Formula, Symmetry, Theory, Refraction index
Cd2GaAgSe2S2, P-1, ML-r²SCAN and r²SCAN+rVV10, 2.53
ordered Cs0.4K0.6H, C2/m, ML-r²SCAN, 1.654
BaBO3, P1, ML-r²SCAN and r²SCAN+rVV10, 1.70
CaZrGeO5, C2/c, ML-r²SCAN, 1.89
SrVO3, Cmcm, ML-r²SCAN+U and HSE06, 1.81
SrAlH5, Pna2_1, ML-HSE06, 2.04
ZrTe2O7, Fddd, ML-r²SCAN and r²SCAN+rVV10, 2.05
MgHfF6, C2/m, ML-r²SCAN and HSE06, 1.383
Co2InSnO6, R3, ML-r²SCAN+U and HSE06, 2.18
MgC2S2O6F6, R-3, ML-r²SCAN and r²SCAN+rVV10, 1.446
Tl3GdI6, C2, ML-HSE06, 2.11
ordered K0.5Li0.5NbO2, R-3m, ML-HSE06, 2.66
YAgTe2, P-421m, "ML-r²SCANh, of the electrons alone, at long wavelengths", 3.02
LiCaAgTe2, Cm, "ML-r²SCANh, of the electrons alone, at long wavelengths", 2.58
Ga2Se5, Cc, "ML-r²SCANh, of the electrons alone, at long wavelengths", 2.69
Al4Sb2Te3, Imm2, ML-HSE06, 2.89